To the reader: each result here is what a machine-learned model estimates the named functional would give, not a calculation or measurement. Some random noise has been added.

For Be on a host lattice site at an interface site in the Zr2Cu/Si(001) stack (remark: an idealized interface), we find the estimated DFT-r2SCAN dopant segregation energy to be -2.8 eV.
For substitutional Al on the Ge site placed at the Zr3Au-on-Ge(001) interface (remark: an idealized interface), the energy of segregation (dopant at the optimal interface site minus dopant in the semiconductor) expected from estimated DFT-r2SCAN is -1.23 eV.
Note on Mg at a site normally held by Si at the interface that Si(001) forms with ScP (relaxed from COD 2310238) (remark: an idealized interface): best-site segregation energy with estimated DFT-r2SCAN is -2.5 eV.
With estimated DFT-r2SCAN, the segregation energy (best interface site versus semiconductor bulk, negative values favour pile-up) for interstitial Li at the interface that Si3Ge(001) forms with a-Ta0.8B0.2O2.3 (remark: an idealized interface; a learned potential made the glass) is about -2.4 eV.
The estimated DFT-r2SCAN number for the segregation energy (best interface site versus semiconductor bulk, negative values favour pile-up) of HfB2 on Si(001) with one Cu atom in an interstitial position at the interface (remark: an idealized interface) is about -1.2 eV.
The predicted bulk-to-interface transfer energy (dopant energy at the best interface site minus that in the semiconductor) for the Cr_i defect in the interfacial region of a-In0.8Nb0.2O1.7/Si(001) (remark: an idealized interface; a learned potential made the glass), using estimated DFT-r2SCAN, is about -0.3 eV.
